Machine-learning estimates, not calculations

{"compound": "α-quartz silicon(IV) oxide", "space_group": "P3_221", "system": "defect pair of interstitial K and a substitutional As impurity at the Si site", "method": "ML-predicted HSE06 hybrid DFT", "binding energy (positive means attraction) for EF at the CBM [eV]": 0.68}
{"compound": "wurtzite GaN", "space_group": "P63mc", "system": "interstitial Be next to interstitial Be", "method": "ML-HSE06 hybrid DFT", "remark": "shallow levels aren't counted", "(+4/+2) defect level above the top of the valence band [eV]": 2.53}
{"compound": "hexagonal lanthanum sesquioxide", "space_group": "P-3m1", "system": "defect pair of interstitial Mn and a substitutional Ge impurity at the La site", "method": "estimated HSE06 hybrid DFT", "binding energy (positive means attraction) for EF at the CBM [eV]": 0.77}
{"compound": "wurtzite zinc monoxide", "system": "defect pair of a substitutional Ge impurity at the Zn site and a substitutional Ba impurity at the Zn site", "method": "surrogate HSE06 hybrid DFT", "binding energy (positive means attraction) for neutral defects [eV]": 0.14}
{"compound": "C", "space_group": "Fd-3m", "system": "interstitial Na next to interstitial O", "method": "ML-predicted HSE06 hybrid DFT", "binding energy (positive means attraction) for neutral defects [eV]": 0.97}
{"compound": "indium gallium zinc oxide", "space_group": "P2/m", "system": "defect pair of O on the In site and a substitutional Nb impurity at the Zn site, ordered alloy structure", "method": "ML-HSE06 hybrid DFT", "remark": "shallow levels aren't counted", "(+2/+1) defect level above the top of the valence band [eV]": 2.22}
{"compound": "β-Si3N4", "space_group": "P63/m", "system": "Cd on Si's site next to interstitial O", "method": "estimated HSE06 hybrid DFT", "binding energy (positive means attraction) for neutral defects [eV]": 0.94}
{"compound": "Cu2O", "space_group": "Pn-3m", "system": "B migration by the interstitial mechanism, cuprite, charge -1", "method": "ML-estimated r2SCAN meta-GGA", "migration barrier [eV]": 1.15}